Surrogate-model predictions

crystal & symmetry & case & functional & result \\
\hline
bixbyite Sc2O3 & - & Hf_Sc-C_i pair & ML-estimated HSE06 & binding energy for E_F pinned at the conduction band's bottom 0.49 eV \\
HfSiO4 & I41/amd & Fe_i in charge state +1, zircon-type & ML-predicted r2SCAN & migration enthalpy 0.53 eV \\